Source of all values: a machine-learned model estimating the named method's output, not calculations or measurements. Some random noise has been added.

The table lists the ML-predicted HSE06 hybrid DFT binding energy (positive if they attract) (between neutral defects) for interstitial Au next to interstitial B in cubic BAs (F-43m) as about 2.07 eV.
The ML-predicted HSE06 hybrid DFT prediction for the binding energy (neutral pair from neutral constituents, energy cost of separating the pair) of the Re$_\text{Ga}$-Ge$_\text{Ga}$ associate in InGaZnO$_4$ (P2/m, monoclinic, alloy with ordered site occupancy) is 0.07 eV.
ML-predicted HSE06 hybrid DFT predicts the E_b for neutral defects (positive means attraction) for a tin-for-gallium substitution next to fluorine at an interstitial site in As1 Ga1 to be 1.52 eV.
Evaluating the binding energy for neutral pair from neutral constituents (positive if bound) for a chromium–sodium defect pair (Cr<sub>i</sub>–Na<sub>i</sub>) in quartz (silicon dioxide) (#154) with ML-predicted HSE06 hybrid DFT gives 0.62 eV.
In the case of the As_Cd–Pd_i complex in cubic CdTe, the E_bind for neutral pair from neutral constituents (positive if bound) from ML-predicted HSE06 hybrid DFT is 1.21 eV.
Next is the Si(N)–As(Al) center in wurtzite aluminum nitride, where ML-predicted HSE06 hybrid DFT puts the binding energy of the complex for neutral defects (isolated defects minus complex) at 5.4 eV.
The ML-predicted HSE06 hybrid DFT functional places the association energy (neutral pair from neutral constituents, energy released on pairing) for the (Ni_{i} + Au_{B}) complex in cubic boron arsenide (F-43m, no. 216) at about 2.11 eV.
The binding energy (positive if they attract) (between neutral defects) for Sc at an interstitial site complexed with W at an interstitial site in ceria (CeO₂) (Fm3̄m), according to ML-predicted HSE06 hybrid DFT, is 0.5 eV.
Note that the ML-predicted HSE06 hybrid DFT Eb (energy cost of separating the pair) for neutral pair from neutral constituents for a pair made of an interstitial scandium atom and a gallium-on-zinc substitution (Sc_i–Ga_Zn) in wurtzite ZnO is about 0.4 eV.
[ML-predicted HSE06 hybrid DFT] The binding energy (positive if they attract) (between neutral defects) for the vacancy–Ge complex (v_Ga–Ge_Ga) in zinc-blende GaAs (F-43m) is 1.17 eV.
If you need the binding energy Eb (energy released on pairing) for neutral pair from neutral constituents for the oxygen self-interstitial complexed with a platinum interstitial defect in monoclinic HZO (Pc, ordered alloy), ML-predicted HSE06 hybrid DFT gives 3.7 eV.
What does ML-predicted HSE06 hybrid DFT give for the association energy (neutral defects, positive if bound) of Cl on N's site next to interstitial vanadium in h-BN (P63/mmc)? 2.7 eV.
For the E_bind (> 0 is attractive) for neutral pair from neutral constituents for a defect pair of a Bi atom occupying a Ti lattice site and a Si atom occupying a Ti lattice site in anatase titanium dioxide, the ML-predicted HSE06 hybrid DFT value is 0.3 eV.
